Formula  Symmetry  Method  Remark  Result
F2 Nb1 O2 Rb1  Ama2, No. 40  ML-r²SCAN  -  bulk modulus K 55 GPa
YPd3 on CdTe(110)  -  ML-r²SCAN with HSE06 band edges  this method failed a lab check  electron injection barrier 0.05 eV
B1 Na1 O4 Si1  P1, No. 1  ML-HSE  -  static εr 6.13
Bi1 Co1 Hf1  F-43m, No. 216  ML-r²SCAN  -  static εr 27.2